BaBeAsO4F in Cc, #9; ML-r²SCAN; max. thickness-shear k²: 1.5 %
Cu2InScSe2S2 in C2; ML-r²SCAN; max. thickness-shear k²: 0.6 %
CoBaH5 in Pna21, #33; ML-r²SCAN; max. thickness-shear k²: 3.3 %
PbGa4O7 in Pmn21, #31; ML-r²SCAN; max. thickness-shear k²: 7.0 %
MgCdS2 in I-42d; ML-r²SCAN; max. thickness-shear k²: 4.5 %
GeGa4O7 in Pmn21, #31; ML-r²SCAN; max. thickness-shear k²: 8.0 %
Co2NaTeO6 in R3, #146; ML-r2SCAN+U and HSE06; max. thickness-shear k²: 3.3 %
lanthanum chromium borate in R32, #155; ML-r2SCAN+U and HSE06; max. thickness-shear k²: 9.2 %
AlGaCu2Se2S2 in C2, #5; ML-r²SCAN; max. thickness-shear k²: 0.1 %
GaInAg2Se2S2 in C2, #5; ML-r²SCAN; max. thickness-shear k²: 6.2 %
Hf4BaO9 in P-6c2, #188; ML-r²SCAN; max. thickness-shear k²: 0.7 %
Bi4Te3S3 in Cm, #8; ML-r2SCAN+rVV10 and r2SCAN; max. thickness-shear k²: 0.9 %
Zn2OS in P3, #143; ML-r2SCAN+rVV10 and r2SCAN; max. thickness-shear k²: 6.7 %
InRh2Ti2Sb in I-42d, #122; ML-r²SCAN; max. thickness-shear k²: 4.5 %
GaRbO2 in Pna21, #33; ML-r²SCAN; max. thickness-shear k²: 6.0 %
PdIn2MgO6 in R3, #146; ML-r²SCAN; max. thickness-shear k²: 1.9 %
Ti4Rb4ICl3O24 in P21, #4; ML-r²SCAN; max. thickness-shear k²: 2.1 %
V4SrMgO12 in C2, #5; ML-r2SCAN+U and HSE06; max. thickness-shear k²: 1.3 %
FeCuScBaO5 in P4mm, #99; ML-PBEsol+U; max. thickness-shear k²: 10.9 %
SrSnGe2O7 in C2; ML-r²SCAN; max. thickness-shear k²: 8.3 %
K3NO3 in P213, #198; ML-r²SCAN; max. thickness-shear k²: 0.6 %
V2Bi4S11 in Cm, #8; ML-r²SCAN; max. thickness-shear k²: 11.8 %
MnGa4Se7 in P212121; ML-r2SCAN+rVV10 and r2SCAN; max. thickness-shear k²: 0.1 %
Bi2ZnCa2 in Cmc21, #36; ML-r2SCAN+rVV10 and r2SCAN; max. thickness-shear k²: 28.2 %